# Values estimated by a neural network for materials that may not exist (not simulated directly)

With ML-HSE06, we obtain for the (010) surface of MnAlSi2 [P21/c] (from the bulk band edges) a valence band maximum below the vacuum level of 4.9 eV.
With ML-r2SCAN, we obtain for melt-quenched amorphous HfO2-BaO (molar ratio 64:36) (remark: a learned potential made the glass) a dielectric constant κ (static) of 16.
Calculations on Zn(HSeO3)2 [P21/c] with ML-r2SCAN yield a compression modulus of 35 GPa.
Calculations on C14H30N8O4Pt [P-1] with ML-r2SCAN+rVV10 yield a compression modulus of 14 GPa.
Calculations on amorphous Al0.5Ti0.5O1.5N0.17 on Ge with ML-r2SCAN with hybrid band edges (remark: a learned potential made the glass; this method failed a lab check) yield a conduction band offset (Al0.5Ti0.5O1.5N0.17 relative to Ge) of 1.4 eV.
Calculations on cubic barium hafnium tin oxide (Ba2HfSnO6) [Fm-3m, No. 225] with ML-r2SCAN+U yield an estimated band-gap energy of 4.8 eV.
Calculations on the (100) surface of Ca3NbO6 [Cmc21] with an ML model of the study of adsorption in HSE06+D4 (starting from r2SCAN+rVV10's structures) yield a HSE06-D4 adsorption energy of CO of -1.3 eV.
Calculations on amorphous Ge14As16Ga9O61 with ML-r2SCAN+D3 (remark: a learned potential made the glass) yield an E_form of -1.9 eV atom⁻¹.
Calculations on fcc Cu (100) on an orthorhombic Ca2SnO4 (101) substrate with ML-r2SCAN+rVV10 with HSE06 band edges (remark: this method failed a lab check) yield an n-type Schottky barrier height of 1.3 eV.
Calculations on monoclinic Zr3Ti2Ge5O16 [Cc, No. 9] (300 K) with ML-r2SCAN yield an isotopically pure lattice thermal conductivity of 3.2 W/mK.
Calculations on rhombohedral NaTh5Mg2Cr6N8 [R-3m, No. 166] with ML-r2SCAN yield an estimated band-gap energy of 0.0 eV.
Calculations on cubic IrP3 (100) covered by cubic Hg3S2Cl2 (100) with ML-r2SCAN+rVV10 with HSE06 band edges yield a valence band offset (Hg3S2Cl2 relative to IrP3) of -2.4 eV.